Output of a DFT surrogate.

ML-r2SCAN predicts that the Ni host with Ti solute at T = 450 K has a free energy of grain boundary segregation of -0.4 eV.
ML-r2SCAN predicts that the Pt host with Sr solute at T = 900 K has a free energy of grain boundary segregation of -1.4 eV.
ML-r2SCAN gives the Ru host with P solute at T = 500 K a free energy of grain boundary segregation of -1.4 eV.
ML-r2SCAN gives the Pd host with Ga solute at T = 750 K a free energy of grain boundary segregation of -0.2 eV.
ML-r2SCAN predicts that the Ag host with Sb solute at T = 400 K has a free energy of grain boundary segregation of -0.2 eV.
ML-r2SCAN predicts that the Ag host with Zr solute at T = 650 K has a free energy of grain boundary segregation of -0.1 eV.
ML-r2SCAN gives the Ti host with Co solute at T = 600 K a free energy of grain boundary segregation of -0.7 eV.
ML-r2SCAN predicts that Cr in Ag at 400 K has a free energy of grain boundary segregation of 0.0 eV.
ML-r2SCAN predicts that the Au host with H solute at T = 650 K has a free energy of grain boundary segregation of -0.1 eV.
ML-r2SCAN gives Tl in an hcp Co matrix (T = 450 K) a free energy of grain boundary segregation of -0.8 eV.
ML-r2SCAN predicts that the Cu host with Au solute at T = 850 K has a free energy of grain boundary segregation of -0.3 eV.
ML-r2SCAN predicts that C in Mo at 750 K has a free energy of grain boundary segregation of -2.2 eV.
ML-r2SCAN gives the Cu host with Te solute at T = 850 K a free energy of grain boundary segregation of -0.9 eV.
ML-r2SCAN predicts that the W host with Cr solute at T = 900 K has a free energy of grain boundary segregation of -0.6 eV.
ML-r2SCAN predicts that Nb in Mo at 750 K has a free energy of grain boundary segregation of -0.1 eV.
ML-r2SCAN predicts that the W host with H solute at T = 700 K has a free energy of grain boundary segregation of -1.4 eV.
ML-r2SCAN gives Co in hcp Co at 450 K a free energy of grain boundary segregation of -0.1 eV.
ML-r2SCAN predicts that Mn in Pt at 600 K has a free energy of grain boundary segregation of 0.1 eV.
ML-r2SCAN predicts that the Ti host with Co solute at T = 850 K has a free energy of grain boundary segregation of -0.7 eV.
ML-r2SCAN gives Cl in Al at 600 K a free energy of grain boundary segregation of -1.4 eV.
ML-r2SCAN gives Hf in Rh at 800 K a free energy of grain boundary segregation of -0.3 eV.
ML-r2SCAN predicts that the Pt host with Ba solute at T = 550 K has a free energy of grain boundary segregation of -2.0 eV.
ML-r2SCAN predicts that the Au host with Cd solute at T = 400 K has a free energy of grain boundary segregation of -0.2 eV.
ML-r2SCAN gives the Ag host with H solute at T = 900 K a free energy of grain boundary segregation of 0.0 eV.
ML-r2SCAN predicts that Si in hcp Co at 400 K has a free energy of grain boundary segregation of -0.3 eV.
ML-r2SCAN predicts that the Ta host with In solute at T = 800 K has a free energy of grain boundary segregation of -0.3 eV.
ML-r2SCAN gives the Au host with Cl solute at T = 700 K a free energy of grain boundary segregation of -0.5 eV.
ML-r2SCAN gives the Al host with Ta solute at T = 500 K a free energy of grain boundary segregation of -0.3 eV.
ML-r2SCAN gives the Rh host with P solute at T = 850 K a free energy of grain boundary segregation of -1.4 eV.
ML-r2SCAN gives the Ni host with In solute at T = 600 K a free energy of grain boundary segregation of -0.7 eV.
ML-r2SCAN predicts that Mn in Pt at 500 K has a free energy of grain boundary segregation of 0.1 eV.
ML-r2SCAN gives the Ag host with Sb solute at T = 650 K a free energy of grain boundary segregation of -0.2 eV.